- orthorhombic Sr2MgWN4 (space group Pmn2_1): ML-HSE06 index of refraction 2.1
- tetragonal AgIn5Te4S4 (space group P-42m): ML-r2SCAN+rVV10 and r2SCAN maximum longitudinal piezoelectric coefficient e_33* 0.3 C/m²